Estimates, from a fitted model

Columns: ML-estimated modulus of rigidity [GPa]; ML-estimated formation enthalpy [eV per atom]
Pt3Si: 67, -0.59
Nb2PbSI14Cl4: 5.8, -0.47
Mg$_{0.9}$Ca$_{0.1}$HF: 42, -2.13
Ni1 Sb3 Y1: 39, -0.64
P1 Pd2: 23, -0.52
BaRbF3: 17, -3.64
Zn0.5In0.5Pd: 36, -0.61
Rb$_{0.8}$Cs$_{1.2}$PdC$_2$: 12, -0.06
La1 Mo2: 32, 0.10
C2CoSc: 100, -0.42
Ca1 Sn2: 23, -0.51
As6 Fe6 Yb1: 65, -0.37
O7 Y2 Zr2: 90, -3.84
Fe3 Ga2 Ge3 O12: 73, -1.92
As7 Ba3 Cu9 Dy2: 37, -0.73
Fe3Al2(GeO4)3: 80, -2.23
NaNb3NiF18: 17, -3.08
C1 Cd1 Eu1 Ti3: 58, -0.44
Nb1 Si1: 110, -0.64
Zn$_{0.4}$Cu$_{0.6}$PbF$_6$: 16, -1.99
Al1 Cu2 Si2: 50, -0.07
Ca7 Co4 Pb13: 21, -0.35
GaClO: 21, -1.89
CoTa$_{1.7}$P$_{0.3}$F$_{12}$: 15, -3.06